# Neural-network predictions for real and hypothetical materials (not simulated directly)

formula	theory	unrelaxed work of separation [J/m²]
monolayer PtTe2 on graphite	ML-r2SCAN+rVV10	0.28
1L PtSe2 supported on IrTe2	ML-r2SCAN+rVV10	0.38